ML-r²SCAN predicts that CCa<sub>2</sub>N [No. 166] has a vibrational Helmholtz free energy at 50 K of 61 meV atom⁻¹.
ML-r²SCAN predicts that ClMn<sub>2</sub>S<sub>6</sub>Sc [No. 215] has a Debye temperature θ<sub>D</sub> of 310 K.
ML-r²SCAN predicts that Ca<sub>3</sub>MgTe<sub>4</sub> [No. 166] (300 K) has a wavenumber below which vibrational modes carry 50% of the heat current of 47 cm-1.
ML-HSE06+SOC predicts that In0.4375Al0.0625Ga0.5P/Al0.4375Ga0.5625As on GaAs(001) has an estimated energy gap of Al<sub>0.4375</sub>Ga<sub>0.5625</sub>As of 1.9 eV.